Approximate values: calculated results with some random noise added.

Approximate r²SCAN predicts the transition level above valence band (0/-2) for N on O's site next to Y on Zr's site in HfZrO4 (Pc, an ordered alloy) to be about 1.07 eV.
Density functional theory with approximate r²SCAN puts the segregation energy (from the interior of Si0.75Ge0.25) for H as an interstitial at the interface of Si on Si0.75Ge0.25(001) (0.83×10¹⁴ per cm²) (remark: the alloy is an ordered stand-in) at -0.11 eV.
Approximate r2SCAN+rVV10 with HSE06 band edges hole barrier from the lower sheet into the upper for the GeH/BiTeI vdW heterojunction (remark: unreliable, as it has next to no gap; this method failed a lab check: barrier for holes): -1.18 eV.
For silicon-vacancy-assisted migration of silicon-site sulfur in SiC (F$\bar{4}$3m, 3C, neutral, unpaired electrons: 2), the approximate HSE06 migration barrier (in all three dimensions) is about 4.5 eV.
Checked the approximate r²SCAN segregation energy per defect for a 2-fold supercell of the Σ5(210) GB in Cu containing C at interstitial position 1 and got -0.73 eV.
Approximate r²SCAN free energy of segregation to grain boundaries for Sn in hcp Co at 700 K: -0.2 eV.
Based on approximate r²SCAN, the migration barrier (in all three dimensions) for Sb$_{\mathrm{i}}$ migration in GeO$_2$ (P4$_2$/mnm, rutile, +3 charge state) is estimated at 2.9 eV.
